Machine-learning estimates, not calculations

baddeleyite-type HfO2, N on O's site next to Na on Hf's site by ML-predicted HSE06 → charge-neutral pair binding energy 3.97 eV